## palladium(111)/lithium phosphate (110)
ML-r2SCAN+rVV10 with HSE06 band edges results
electron barrier: 5.2 eV

## osmium(0001)/thorium dioxide (111)
ML-r2SCAN+rVV10 with HSE06 band edges results
electron barrier: 2.7 eV

## CuPd(110)/gallium phosphate (01−12)
ML-r2SCAN+rVV10 with HSE06 band edges results
electron barrier: 2.7 eV

## Zn(0001) on BaO(001) (rock salt structure)
ML-r2SCAN+rVV10 with HSE06 band edges results
electron barrier: 1.2 eV

## Mo(110) on PbWO4(101) (scheelite structure)
ML-r2SCAN+rVV10 with HSE06 band edges results
electron barrier: 1.4 eV

## gold(001)/yttrium disilicate (111)
ML-r2SCAN+rVV10 with HSE06 band edges results
electron barrier: 3.2 eV

## nickel(001)/lithium oxide (110)
ML-r2SCAN+rVV10 with HSE06 band edges results
electron barrier: 3.5 eV

## strontium(001)/lithium oxide (111)
ML-r2SCAN+rVV10 with HSE06 band edges results
electron barrier: 3.3 eV

## CuPd(110)/tantalum pentoxide (111)
ML-r2SCAN+rVV10 with HSE06 band edges results
electron barrier: 1.4 eV

## vanadium(110)/rutile-structured germanium dioxide (110)
ML-r2SCAN+rVV10 with HSE06 band edges results
electron barrier: 0.4 eV

## Co(0001) on SrO(001) (rock salt structure)
ML-r2SCAN+rVV10 with HSE06 band edges results
electron barrier: 2.3 eV

## Ni(001) on Sr2TiO4(001) (K2NiF4 structure)
ML-r2SCAN+rVV10 with HSE06 band edges results
electron barrier: 0.6 eV

## Cu3Au(111)/tetragonal zirconia-structured zirconia(001)
ML-r2SCAN+rVV10 with HSE06 band edges results
electron barrier: 1.2 eV

## gold(001)/barium fluoride (111)
ML-r2SCAN+rVV10 with HSE06 band edges results
electron barrier: 4.4 eV

## nickel monoaluminide (110)/zinc fluoride (110)
ML-r2SCAN+rVV10 with HSE06 band edges results
electron barrier: 1.2 eV

## Os(0001) on LiYF4(112) (scheelite structure)
ML-r2SCAN+rVV10 with HSE06 band edges results
electron barrier: 4.5 eV